ML-r2SCAN+rVV10 predicts that C8H4N4O2S [C2221] has an energy of the next conduction band above the lowest one of 0.01 eV.

ML-r2SCAN+rVV10 predicts that K₂Na₃Sc₂AgI₁₂ [P321] has an energy of the next conduction band above the lowest one of 0.00 eV.

ML-DFT (r2SCAN) predicts that Rb₂Zr₆O₁₃ [C2/m] has an energy of the next conduction band above the lowest one of 0.11 eV.

ML-DFT (r2SCAN) gives V₃Cd₁₀As₃O₂₄F₂ [Cc] an energy of the next conduction band above the lowest one of 0.40 eV.

ML-DFT (r2SCAN) predicts that K₅Rb(LaO₃)Se₃ [P1̄] has an energy of the next conduction band above the lowest one of 1.05 eV.

ML-r2SCAN+rVV10 gives Ag4ZrTe4 [I-42m] an energy of the next conduction band above the lowest one of 0.21 eV.

ML-DFT (r2SCAN) gives CaAl₄O₇ [Pmn2₁] an energy of the next conduction band above the lowest one of 1.29 eV.

ML-r2SCAN+rVV10 predicts that C₁₇H₂₀HgNS [P1̄] has an energy of the next conduction band above the lowest one of 0.30 eV.

ML-DFT (r2SCAN) gives Cs2NaReO4 [I-4] an energy of the next conduction band above the lowest one of 0.20 eV.

ML-r2SCAN+rVV10 gives CsRbPtH2 [R3m] an energy of the next conduction band above the lowest one of 1.52 eV.

ML-DFT (r2SCAN) predicts that BiScSnO5 [C2/c] has an energy of the next conduction band above the lowest one of 0.74 eV.

ML-r2SCAN+rVV10 predicts that C₆H₅AgN₂Mo [P2₁2₁2₁] has an energy of the next conduction band above the lowest one of 0.00 eV.